Learned estimates of DFT results for materials that may not exist

Zn2TiO4 (space group P4322), interstitial Ti, in the growth that favours it most
functional: ML-r2SCAN with HSE06 band edges
remark: further charges may be stable
E_form (EF at midgap): -0.54 eV

BiCu2InO6 (space group R3)
functional: ML-HSE06
optical dielectric constant: 7.86

Ag2NiInF7 (space group Pnma)
functional: ML-HSE06
estimated Eg: 3.31 eV

Cd2Zn2TeSe3 (space group C2)
functional: ML-HSE06
optical dielectric constant: 6.45